Predictions of a model fitted to DFT for real and hypothetical materials

Within ML-r2SCAN+rVV10, 1L-α-In2Se3 (tetrahedral In down)/ZrSiS is found to have a unrelaxed work of separation of 0.29 J/m².

GaLiS2(1 1 2) (I-4c2, No. 120) was studied in ML-r2SCAN+rVV10, where its ionization potential equals 6.28 eV.

Within ML-r2SCAN, the (112) surface of Ca4IrSn (C2/c) is found to have an adsorption energy of OH by r2SCAN of -2.39 eV.

Within ML-r2SCAN+rVV10 with HSE06 band edges, TiO2(110) [P4_2/mnm] covered by hexagonal YB2(11-20) (remark: this method failed a lab check) is found to have an electron barrier of 0.36 eV.

Within ML-DD-RSH-CAM, a substitutional Sb impurity at the Cr site in Cr5TlS8 (C2/m, No. 12) (remark: further charges may be stable) is found to have a transition level above valence band (0/-1) of 1.71 eV.

Within ML-r2SCAN, Pd17InTa36S18(1 0 0) (Cm, No. 8) is found to have a surface energy of 0.90 J/m2.

Fm-3m ZrN(100) on P-4m2 InGaAs2(100) [zincblende (110)] was studied in ML-r2SCAN+rVV10 (remark: this method failed a lab check), where its work of separation equals 1.30 J/m².

Ni3Ge2 (R-3m, No. 166) was studied in ML-PBEsol + SOC, where its resistivity at 300 K equals 17.3 μΩ cm.

Au6PtNi5 (Immm, No. 71) was studied in ML-r2SCAN, where its formation energy equals 0.09 eV/atom.

Within an ML model of a dielectric-dependent hybrid + SOC, the Ba0.5Pb0.5Hf0.25Sn0.75O3/KTaO3 heterojunction grown on Ba0.5Pb0.5Hf0.25Sn0.75O3(001) (remark: this method failed a lab check) is found to have a hole barrier from the first layer into the second of -0.01 eV.

Within ML-r2SCAN, La2O3 (Ia-3, No. 206) is found to have an electron effective mass of 0.70 m_e.

Within an ML model of a dielectric-dependent hybrid + SOC, the LaInO3/PbZr0.25Ti0.75O3 heterojunction grown on LaScO3(001) (remark: this method failed a lab check) is found to have an electron barrier from the first layer into the second of -1.66 eV.

Within ML-r2SCAN+U, SnSeO3 (P2_1/m, No. 11) is found to have a shear modulus of 19.4 GPa.

amorphous Zn48Ge29Si23 oxide was studied in ML-r2SCAN+rVV10 (remark: a learned potential made the glass), where its density equals 4.28 g/cm³.

MoKO3F (P2_1/m, No. 11) was studied in ML-r2SCAN, where its electronic permittivity equals 2.98.

CaY3Ag4 (P4/mmm) was studied in ML-r2SCAN, where its estimated band gap equals 0.00 eV.

A Be vacancy defect in SnBeAg2Te2S2 (C2, No. 5) (Δμ at the growth limit of lowest defect ΔH_f) was studied in ML-r2SCAN+rVV10 with HSE06 band edges (remark: further charges may be stable), where its formation energy with Fermi level in mid gap equals 0.91 eV.

Within ML-r2SCAN, EuPdI4O12 (P1, No. 1) is found to have a shear modulus of 19.2 GPa.

A neutral Co vacancy defect in MgCo2Si (Fm-3m, No. 225) (cobalt-rich environment) was studied in ML-r2SCAN, where its formation energy equals 0.32 eV.

Ag3NSeO3 (R3c, No. 161) was studied in ML-HSE06, where its formation energy equals -0.04 eV/atom.

GeSe3S (P3_1, No. 144) was studied in ML-r2SCAN+rVV10, where its estimated band gap equals 1.42 eV.

Within ML-r2SCAN, amorphous Ti80Au16Se4 (at.%) (remark: a learned potential made the glass) is found to have a formation energy of -0.21 eV/atom.

Within ML-r2SCAN with HSE06's shift, amorphous Zr14Sb57Se29 (at.%) (remark: a learned potential made the glass; this method failed a lab check) is found to have an estimated Tauc gap of 0.62 eV.

Within ML-r2SCAN+rVV10 with HSE06 band edges, a rhombohedral BaTiO3(11-20)/hexagonal BN(0001) heterostructure is found to have a valence offset (film less substrate) of -0.90 eV.

Within ML-r2SCAN, BeTe(001) with a Gd3Si5 overlayer is found to have an interface energy of -0.08 J/m².

Within ML-HSE06, Zr2H7YO8S (P-1) is found to have an electronic permittivity of 3.30.

Within ML-r2SCAN, Al3Ag2Y(0001) (P6/mmm, No. 191) is found to have a surface energy of 1.29 J/m2.

Within ML-HSE06, MnKF3(2 1 0) (Pm-3m, No. 221) (from the bulk band edges) is found to have an ionization potential of 5.35 eV.

MoCd7As15Se (R3m) was studied in ML-r2SCAN+rVV10, where its formation energy equals -0.05 eV/atom.

Within ML-r2SCAN, ZrAgO3 (P-1, No. 2) is found to have an electron effective mass of 2.24 m_e.

an orthorhombic SrHfO3(010)/CaFe2O4-type SrY2O4(101) heterostructure, fit 2 was studied in ML-r2SCAN+rVV10 with HSE06 band edges, where its valence offset (film less substrate) equals -0.10 eV.

RuTm5Nd3 (C2/m, No. 12) was studied in ML-r2SCAN, where its shear modulus equals 25.2 GPa.